Estimates for ideal, clean interfaces

Ti(0001) on top of MoC(10−11) (tungsten carbide type) by ML-estimated r2SCAN+rVV10 (remark: this method has passed no lab check, and failed one on pairs that react) => work of interfacial separation per unit area 4.9 J m⁻²
tetragonal Ti5Te4(100)/cubic ErNiSb(110) by ML-estimated r2SCAN+rVV10 (remark: this method failed a lab check: work of separation) => interface separation energy 1 J m⁻²
hexagonal YB2(11-20)/cubic TiW(110) [bcc (110)] by ML-estimated r2SCAN+rVV10 => interface separation energy 3.4 J m⁻²
P63/mmc Nd(0001) on I4/mmm Ca4P2O(110) by ML-estimated r2SCAN+rVV10 (remark: this method failed a lab check: work of separation) => interface separation energy 1 J m⁻²
Mo(110) on YAlO3(010) (orthorhombic perovskite structure) by ML-estimated r2SCAN+rVV10 (remark: this method failed a lab check: a work of adhesion's change between two substrates) => work of interfacial separation per unit area 2.8 J m⁻²
monoclinic Nb6C5(110)/rhombohedral RbHoO2(0001) by ML-estimated r2SCAN+rVV10 (remark: this method failed a lab check: work of separation) => interface separation energy 0.5 J m⁻²
hexagonal Nb3Se4(10-10)/tetragonal AlGaAs2(100) [zincblende (110)] by ML-estimated r2SCAN+rVV10 (remark: this method failed a lab check: work of separation) => interface separation energy 1 J m⁻²
P63mc CdS(0001)B on P-3m1 SrMg2Sb2(0001) by ML-estimated r2SCAN+rVV10 => interface separation energy 1 J m⁻²
F-43m ZnS(111)A on Pnma GaO2H(100) by ML-estimated r2SCAN+rVV10 => interface separation energy 0.4 J m⁻²
orthorhombic Mo2C(101)/hexagonal CaIn2P2(0001) by ML-estimated r2SCAN+rVV10 (remark: this method failed a lab check: work of separation) => interface separation energy 2.7 J m⁻²
cubic NbN(100)/orthorhombic RuSb2(010) by ML-estimated r2SCAN+rVV10 (remark: this method failed a lab check: work of separation) => interface separation energy 1.5 J m⁻²
hexagonal Mg(0001)/tetragonal CuMnAs(100) by ML-estimated r2SCAN+rVV10 => interface separation energy 1.7 J m⁻²
hexagonal Co(10-11)/hexagonal WB2(10-12) by ML-estimated r2SCAN+rVV10 => interface separation energy 4 J m⁻²
Ca(001) on top of N-ended Ti3AlN(111) (antiperovskite type) by ML-estimated r2SCAN+rVV10 (remark: this method has passed no lab check, and failed one on pairs that react) => work of interfacial separation per unit area 2 J m⁻²
Cmcm TiSi2(010) on P63/m Nb3S4(10-10) by ML-estimated r2SCAN+rVV10 => interface separation energy 2 J m⁻²
rhombohedral RbLuO2(10-14)/orthorhombic NaAlF4(010) by ML-estimated r2SCAN+rVV10 => interface separation energy 0.5 J m⁻²